Surrogate-model predictions

P63/mcm Ti5Si3(10-10) on R-3 ZnSnF6(01-12) by estimated r²SCAN+rVV10 (remark: this method failed a lab check: work of separation) => interface separation energy 3.6 J/m²
NiSi₂ (111) (Fm-3m)/Cu₂CdGeS₄ (010) (Pmn2₁) junction by estimated r²SCAN+rVV10 (remark: this method failed a lab check: work of separation) => interface separation energy 1.09 J/m²
MoO₂ (100) (P2₁/c)/Ni₃Si (110) (Pm-3m) junction by estimated r²SCAN+rVV10 => interface separation energy 2.25 J/m²
Tm (0001) (P6₃/mmc)/LuVO₄ (100) (I4₁/amd) junction by estimated r²SCAN+rVV10 (remark: this method failed a lab check: work of separation) => interface separation energy 2.59 J/m²
ZrC (100) (Fm-3m)/BAs (100) (F-43m) junction by estimated r²SCAN+rVV10 (remark: this method failed a lab check: work of separation) => interface separation energy 2.89 J/m²
Ti₄O₅ (001) (I4/m)/MgSb₂O₆ (001) (P4₂/mnm) junction by estimated r²SCAN+rVV10 (remark: this method failed a lab check: work of separation) => interface separation energy 4.58 J/m²
P63/mmc Cd(0001) on R-3m As(0001) by estimated r²SCAN+rVV10 => interface separation energy 0.56 J/m²
Zr₂Si (101) (I4/mcm)/Au (100) (Fm-3m) junction by estimated r²SCAN+rVV10 => interface separation energy 3.45 J/m²
P6222 NbGe2(10-10) on R-3m PtCoO2(01-12) by estimated r²SCAN+rVV10 => interface separation energy 2.53 J/m²
P21/m ZrTe3(10-1) on Pnma LaGaO3(100) by estimated r²SCAN+rVV10 (remark: this method failed a lab check: work of separation) => interface separation energy 0.95 J/m²
TaN (100) (Fm-3m)/NaCl (110) (Fm-3m) junction by estimated r²SCAN+rVV10 (remark: this method failed a lab check: work of separation) => interface separation energy 0.47 J/m²
BaNb₄O₆ (001) (P4/mmm)/TbAs (100) (Fm-3m) junction by estimated r²SCAN+rVV10 => interface separation energy 1.79 J/m²
I4/mcm Nb5Ge3(211) on P63/mmc Tm(10-10) by estimated r²SCAN+rVV10 => interface separation energy 3.16 J/m²
Ni₃B (010) (Pnma)/SrS (100) (Fm-3m) junction by estimated r²SCAN+rVV10 (remark: this method failed a lab check: work of separation) => interface separation energy 1.96 J/m²
FePt (001) (P4/mmm)/PtSn₂ (111) (Fm-3m) junction by estimated r²SCAN+rVV10 => interface separation energy 2.44 J/m²
Ag (100) (Fm-3m)/YbHg (110) (Pm-3m) junction by estimated r²SCAN+rVV10 => interface separation energy 2.02 J/m²
Pd₃S (001) (Cmcm)/Pt (110) (Fm-3m) junction by estimated r²SCAN+rVV10 => interface separation energy 3.28 J/m²
Cr (100) (Im-3m)/Ir₄Si₅ (001) (P2₁/m) junction by estimated r²SCAN+rVV10 => interface separation energy 3.81 J/m²
P63/mmc Hf(10-11) on Pm-3m LuMg(110) by estimated r²SCAN+rVV10 => interface separation energy 2.92 J/m²
Pm-3m RuAl(110) on P4/nmm NdOBr(001) by estimated r²SCAN+rVV10 (remark: this method failed a lab check: work of separation) => interface separation energy 0.4 J/m²
Ir (100) (Fm-3m)/Al (110) (Fm-3m) junction by estimated r²SCAN+rVV10 => interface separation energy 6.19 J/m²
FeCo (110) (Pm-3m)/Ca₂SiO₄ (100) (Pnma) junction by estimated r²SCAN+rVV10 (remark: this method failed a lab check: work of separation) => interface separation energy 0.73 J/m²
Re (0001) (P6₃/mmc)/PbO (100) (Pbcm) junction by estimated r²SCAN+rVV10 (remark: this method failed a lab check: work of separation) => interface separation energy 1.07 J/m²
Pt₂Ge (11-21) (P-62m)/Ag₂F (01-11) (P-3m1) junction by estimated r²SCAN+rVV10 => interface separation energy 1.68 J/m²
NbO₂ (100) (I4₁/a)/CuInO₂ (01-12) (R-3m) junction by estimated r²SCAN+rVV10 => interface separation energy 1.1 J/m²
Ru₂Si (001) (Pnma)/Ti (0001) (P6₃/mmc) junction by estimated r²SCAN+rVV10 => interface separation energy 5.36 J/m²
TiAl (001) (P4/mmm)/MoC (10-10) (P-6m2) junction by estimated r²SCAN+rVV10 => interface separation energy 6.96 J/m²
Pmmn CuTe(001) on P63/m Si3N4(10-10) by estimated r²SCAN+rVV10 (remark: this method failed a lab check: work of separation) => interface separation energy 0.47 J/m²
SrNbO₃ (010) (Pnma)/KMgF₃ (100) (Pm-3m) junction by estimated r²SCAN+rVV10 (remark: this method failed a lab check: work of separation) => interface separation energy 2.05 J/m²
Pt (111) (Fm-3m)/CdS (110) (F-43m) junction by estimated r²SCAN+rVV10 (remark: this method failed a lab check: work of separation) => interface separation energy 1.66 J/m²
Nb₄O₅ (100) (P4₂/nmc)/SiO₂ (001) (P4₁2₁2) junction by estimated r²SCAN+rVV10 (remark: this method failed a lab check: work of separation) => interface separation energy 2.95 J/m²
Pa-3 PdSb2(110) on P63/mmc NiSb(10-11) by estimated r²SCAN+rVV10 => interface separation energy 2.13 J/m²